Surrogate-model predictions

Crystal  Functional  Remark  Result
hexagonal close-packed Os(10$\bar{1}$0) grown on half-Heusler ZrCoBi(110)  surrogate r2SCAN+rVV10  this method failed a lab check: work of separation  work of separation (WoS) 3.87 J/m2
tetragonal AgGaS$_{2}$(101) grown on tetragonal Ba$_{2}$ZrO$_{4}$(001)  surrogate r2SCAN+rVV10  -  work of separation (WoS) 0.89 J/m2
3C-Ag(110) grown on cubic perovskite RbCaF$_{3}$(100)  surrogate r2SCAN+rVV10  this method failed a lab check: work of separation  work of separation (WoS) 0.47 J/m2
hexagonal Sc$_{5}$Ge$_{3}$(0001) grown on tetragonal MnGa(001)  surrogate r2SCAN+rVV10  -  work of separation (WoS) 2.84 J/m2
Cu(111)–N-terminated TaN(11$\bar{2}$1) (ε-TaN type) interface  surrogate r2SCAN+rVV10  this method has passed no lab check, and failed one on pairs that react  interfacial cleavage energy 2.4 J/m2
hexagonal PtSn(10$\bar{1}$1) grown on hexagonal NbSe$_{2}$(0001)  surrogate r2SCAN+rVV10  -  work of separation (WoS) 1.17 J/m2
monoclinic TiO(20$\bar{1}$) grown on tetragonal CuAl$_{2}$(110)  surrogate r2SCAN+rVV10  -  work of separation (WoS) 1.97 J/m2
orthorhombic Pb$_{3}$O$_{4}$(100) grown on orthorhombic inverse perovskite Sr$_{3}$SiO(100)  surrogate r2SCAN+rVV10  -  work of separation (WoS) 1.77 J/m2
cubic TmAu(100) grown on corundum-type Cr$_{2}$O$_{3}$(0001)  surrogate r2SCAN+rVV10  this method failed a lab check: work of separation  work of separation (WoS) 3.16 J/m2
Pnma PtGe(001) on F-43m ZnS(100)  surrogate r2SCAN+rVV10  this method failed a lab check: work of separation  work of separation (WoS) 0.94 J/m2
orthorhombic Ni$_{2}$Si(101) grown on orthorhombic Ag$_{5}$SbS$_{4}$(110)  surrogate r2SCAN+rVV10  this method failed a lab check: work of separation  work of separation (WoS) 1.87 J/m2
olivine-type BeAl$_{2}$O$_{4}$(010) grown on tetragonal Rb$_{2}$CaH$_{4}$(001)  surrogate r2SCAN+rVV10  -  work of separation (WoS) 0.99 J/m2
tetragonal CuAu(101) grown on SnSe(111) [Cmcm]  surrogate r2SCAN+rVV10  this method failed a lab check: work of separation  work of separation (WoS) 1.17 J/m2
Pm-3m CsPbF3(110) on F-43m BeS(110)  surrogate r2SCAN+rVV10  -  work of separation (WoS) 0.9 J/m2
β-Ta$_{2}$N(0001) grown on cubic YIr$_{2}$(111)  surrogate r2SCAN+rVV10  -  work of separation (WoS) 4.69 J/m2
hexagonal Co(0001) grown on pyrite-type PdSb$_{2}$(111)  surrogate r2SCAN+rVV10  -  work of separation (WoS) 2.47 J/m2
Fm-3m PrH2(110) on P-4m2 Si3Ge(112) [diamond structure (110)]  surrogate r2SCAN+rVV10  this method failed a lab check: work of separation  work of separation (WoS) 2.28 J/m2
hexagonal Mg(10$\bar{1}$1) grown on tetragonal MgSiAs$_{2}$(101)  surrogate r2SCAN+rVV10  this method failed a lab check: work of separation  work of separation (WoS) 1.04 J/m2
rhombohedral SrCN$_{2}$(11$\bar{2}$0) grown on orthorhombic RuAs$_{2}$(010)  surrogate r2SCAN+rVV10  -  work of separation (WoS) 0.78 J/m2
hexagonal Ta$_{2}$AlC(0001) grown on β-Co(111)  surrogate r2SCAN+rVV10  -  work of separation (WoS) 5.42 J/m2
Fd-3m C(110) on Fm-3m LiCl(100)  surrogate r2SCAN+rVV10  -  work of separation (WoS) 0.34 J/m2
cubic ScPt$_{3}$(110) grown on bct In(001)  surrogate r2SCAN+rVV10  -  work of separation (WoS) 3.47 J/m2
P-Ti$_{3}$AlC(100) grown on anti-Ruddlesden-Popper Na$_{4}$OI$_{2}$(001)  surrogate r2SCAN+rVV10  this method failed a lab check: work of separation  work of separation (WoS) 0.42 J/m2
Fm-3m TiN(100) on C2/m Ni3Sn4(100)  surrogate r2SCAN+rVV10  -  work of separation (WoS) 2.14 J/m2
cubic ThN(110) grown on face-centered cubic Pd(100)  surrogate r2SCAN+rVV10  -  work of separation (WoS) 3.72 J/m2
P42/mnm MnF2(100) on Pm-3m ScF3(110)  surrogate r2SCAN+rVV10  -  work of separation (WoS) 0.93 J/m2
P4/mmm MnPd(001) on Pm-3m BaZrO3(110)  surrogate r2SCAN+rVV10  this method failed a lab check: work of separation  work of separation (WoS) 1.62 J/m2
Na(110) on N-ended Ta2N(11−21) (ε-Fe2N structure)  surrogate r2SCAN+rVV10  this method has passed no lab check, and failed one on pairs that react  interfacial cleavage energy 0.96 J/m2
face-centered cubic Pt(100) grown on B2 NdZn(110)  surrogate r2SCAN+rVV10  -  work of separation (WoS) 4.49 J/m2
cubic GeTe(111) grown on trigonal SrMg$_{2}$Bi$_{2}$(0001)  surrogate r2SCAN+rVV10  -  work of separation (WoS) 0.54 J/m2
cubic TaN(100) grown on monoclinic NbSe$_{3}$(10$\bar{1}$)  surrogate r2SCAN+rVV10  -  work of separation (WoS) 1.14 J/m2
orthorhombic PdGe(011) grown on cubic Mo$_{3}$Ga(111)  surrogate r2SCAN+rVV10  -  work of separation (WoS) 3.69 J/m2